Estimates, from a fitted model

# ML-estimated highest zone-center phonon frequency [cm⁻¹]; ML-estimated Debye temperature [K]; ML-estimated formation enthalpy [eV/atom]
Cs$_{3}$Ti$_{3}$Cu$_{3}$SbO$_{9}$ | 769, 295, -2.21
Ge0.89Ga0.11 | 290, 322, 0.01
AsI$_{2}$N | 886, 119, 0.15
Ga$_{10}$Fe$_{2}$Hg$_{3}$Se$_{20}$ | 288, 215, -0.62
La$_{2}$SeI$_{2}$ | 197, 146, -1.87
K$_{2}$LiInCl$_{6}$ | 326, 225, -1.92
NaCe(WO4)2 | 926, 332, -2.71
SnGeO$_{4}$ | 852, 614, -1.96
Ba$_{0.3}$Ca$_{0.7}$F$_{2}$ | 375, 403, -4.23
orthorhombic Ni$_{2}$SO$_{3}$F$_{2}$ (Pnma, No. 62) | 1047, 432, -1.65
HfAsS4 (P2/c) | 425, 215, -0.92
cubic Pr$_{0.2}$Ho$_{0.8}$Sb$_{6.09}$ (Pm-3m, No. 221) | 172, 191, -0.37
Cs2WF6 | 586, 182, -2.92
LuLa3As2O11 | 845, 397, -3.09
SrSc$_{2}$O$_{4}$ | 670, 582, -3.73
Ta$_{3}$Br$_{8}$ | 280, 149, -1.03